| crystal | symmetry | method | result |
|---|---|---|---|
| orthorhombic BiGaMg6 | Cmcm | ML-DFT-r2SCAN | absorptance averaged over the solar spectrum in the opaque limit 22.1 % |
| monoclinic Al4FeLa7 | Cm | ML-DFT-r2SCAN | single-crystal elastic constant C66 24.1 GPa |
| tetragonal Ga3YN4 | I-42m | ML-DFT-r2SCAN | largest longitudinal piezoelectric stress constant 0.96 C/m2 |
| monoclinic Mn2Te3O10 | C2/m | ML-r²SCAN shifted to the HSE06 gap | estimated offset of the absorption onset above the band gap 0.152 eV |